A fitted model's guesses for real and hypothetical materials (not calculations):

| Formula | Space group | Method | Elastic constant (C33) [GPa] |
|---|---|---|---|
| Ba3GeSe4 | Pmm2 | ML-r²SCAN+rVV10 | 68 |
| AsC2Sc4 | R-3m | ML-r2SCAN | 162 |